{"compound": "In0.4375Al0.4375Ga0.125As/InAs heterostructure, strained to GaSb (001)", "method": "ML-HSE06 + SOC", "remark": "this method failed a lab check", "electron barrier from the first layer into the second [eV]": -0.53}
{"compound": "Hg0.125Mg0.875S0.9375Se0.0625/Ge on Si0.25Ge0.75(001)", "method": "ML-HSE06 + SOC", "remark": "this method failed a lab check", "electron barrier from the first layer into the second [eV]": 0.01}
{"compound": "InGaSb (In content 62.5%)/InAlSb (In content 25%) heterostructure, strained to In0.96Ga0.04P (110)", "method": "ML-HSE06 + SOC", "remark": "this method failed a lab check", "electron barrier from the first layer into the second [eV]": 0.32}
{"compound": "Si0.5625Ge0.3125Sn0.125/SiGe (Ge content 53.125%) heterostructure, strained to Ge (110)", "method": "ML-HSE06 + SOC", "remark": "this method failed a lab check", "electron barrier from the first layer into the second [eV]": 0.04}
{"compound": "In0.5625Ga0.4375As0.5625P0.4375/AlGaAs (Al content 6.25%) heterostructure, strained to InP (110)", "method": "ML-HSE06 + SOC", "remark": "this method failed a lab check", "electron barrier from the first layer into the second [eV]": -0.06}
{"compound": "Si0.09375Ge0.90625/Si0.46875Ge0.53125 on Si0.84375Ge0.15625(001)", "method": "ML-HSE06 + SOC", "remark": "this method failed a lab check", "electron barrier from the first layer into the second [eV]": -0.16}
{"compound": "Zn0.25Cd0.3125Mg0.4375S/CdS heterostructure, strained to Al0.1875Ga0.8125P (110)", "method": "ML-HSE06 + SOC", "remark": "this method failed a lab check", "electron barrier from the first layer into the second [eV]": -0.78}
{"compound": "ZnCdSe (Zn content 87.5%)/Zn0.875Mg0.125S0.3125Se0.6875 heterostructure, strained to Zn0.875Cd0.125Se (001)", "method": "ML-HSE06 + SOC", "remark": "this method failed a lab check", "electron barrier from the first layer into the second [eV]": 0.18}